Estimates for ideal, clean interfaces

V3Sb(110) covered by Co2FeSi(110) by estimated r²SCAN+rVV10 -> W_sep 5.47 J m⁻²
CuMnAs(100) covered by PtSe2(0001) by estimated r²SCAN+rVV10 -> W_sep 1.09 J m⁻²
Pbcn Rh2O3(100) on I41/amd TiO2(112) by estimated r²SCAN+rVV10 -> W_sep 1.87 J m⁻²
KZnF3(100) covered by Co2FeSi(110) by estimated r²SCAN+rVV10 (remark: this method failed a lab check: work of separation) -> W_sep 1.19 J m⁻²
P63/mmc Nb4AlC3(0001) on I4/mmm In(101) by estimated r²SCAN+rVV10 -> W_sep 3.16 J m⁻²
Pnma IrGe(001) on Pnma PdSi(011) by estimated r²SCAN+rVV10 -> W_sep 3.39 J m⁻²
LaOF(101) covered by Co2FeSi(111) by estimated r²SCAN+rVV10 (remark: this method failed a lab check: work of separation) -> W_sep 1.45 J m⁻²
Ru(0001) on Ta3N5(011) (pseudobrookite structure) by estimated r²SCAN+rVV10 (remark: this method failed its lab check) -> W_sep 2.14 J m⁻²
V3Sb(100) covered by Li(110) by estimated r²SCAN+rVV10 -> W_sep 1.87 J m⁻²
ZnGeP2(110) covered by CoSi(110) by estimated r²SCAN+rVV10 (remark: this method failed a lab check: work of separation) -> W_sep 1.65 J m⁻²
Fm-3m Ca(100) on F-43m TiPtGe(100) by estimated r²SCAN+rVV10 (remark: this method failed a lab check: work of separation) -> W_sep 2.24 J m⁻²
ZrRu(100) covered by Ag2F(01-11) by estimated r²SCAN+rVV10 -> W_sep 3.67 J m⁻²
CoAl(110)–LiF(110) interface by estimated r²SCAN+rVV10 (remark: this method failed a lab check: a work of adhesion's change between two substrates) -> W_sep 0.65 J m⁻²
LaCuO3(01-12) covered by ScB12(100) by estimated r²SCAN+rVV10 -> W_sep 5.4 J m⁻²
MgSiAs2(110) covered by YGa2(10-11) by estimated r²SCAN+rVV10 (remark: this method failed a lab check: work of separation) -> W_sep 1.4 J m⁻²
SrSn(001) covered by Hf3Si2(111) by estimated r²SCAN+rVV10 -> W_sep 1.73 J m⁻²